ML estimates for possibly hypothetical materials (not first-principles results):

Calculations on tetragonal Cr3NiSn4O4 [P4_2/mmc, tetragonal] with ML-HSE06 yield a predicted band gap of 0.0 eV.
Calculations on Fm-3m Ag(110) on Cmc21 WP2(010) with ML-r2SCAN+rVV10 (remark: this method failed a lab check) yield a work of separation of 1.5 J/m².